Estimates, from a fitted model

Columns: ML-estimated highest phonon frequency [cm⁻¹]; ML-estimated polycrystalline bulk modulus [GPa]
IrAu₂, 160 230
YbPCl (space group P4/nmm), 367 45
Ca₂CuTeS₆, 400 41
Na₂PdF₆, 607 33
ScTe₂Cu, 228 47
RhN₂, 954 310
Na6Gd, 175 9
Cs₂NaYCl₄.₈Br₁.₂, 270 19
Cu₂FeSnO₄, 676 130
RbO₈, 1393 12
Mg₂V₁.₃₅P₀.₆₅O₇, 1110 100
K₇Pt₃I₁₉, 189 14
TiGe₂O₅, 875 80
Mn₀.₇₂Ni₀.₂₈ZrF₆, 659 24
NiN2, 1133 210
CaMg₀.₇₉Fe₀.₂₁SiO₄, 989 110
Pr₂MnCoO₆, 627 160
AlCsSe₂ (space group #14), 422 16
Ga7PO13, 1053 160
KAuS₄.₈₅Se₀.₁₅, 458 18
SrLi4H12N6, 3211 26
NdFeTe₃, 203 53
ReNaS₄ (space group #88), 488 21
Pb₀.₈₅Mg₀.₁₅WO₄, 937 67